Estimates, from a fitted model

# ML-estimated bulk modulus [GPa]; ML-estimated modulus of rigidity [GPa]; ML-estimated Debye temperature θ_D [kelvin]
TcCsBr5 | 10.9 5.7 112
GdSbO4 | 147 64 407
LaCo0.74Fe0.26O3 | 153 69 419
Mo3Ni2I | 102 44 265
Ti3Si0.51Ge0.49C2 | 172 130 731
Ir5Si4 | 248 100 335
YbSiPt3 | 173 63 216
SrPtSb | 69 29 210
cubic ReTe (space group Fm-3m) | 75 37 190
V3KO3 | 121 67 493
hafnium pyroarsenate | 75 44 398
KVCuO4 | 53 26 355
Mg3ErAs3 | 56 39 324
GaNa4SbTe6 | 20.5 8 152
hexagonal AlDy2C (space group P6_3/mmc) | 84 50 326
Sm1.93Bi0.07Ir2O7 | 199 73 390
LaMn0.76Ga0.24O3 | 153 66 428
Sb3TeI | 29.5 13 155
Li2Se0.3S0.7 | 38.5 32 504
cesium zinc trifluoride | 43.3 23 272
Co12.74O0.26Y | 161 71 411
chromium monoxide | 150 63 513
cubic HO6Os2 (space group Fd-3m) | 159 73 354
FeMg3Rb6F15 | 46.4 25 340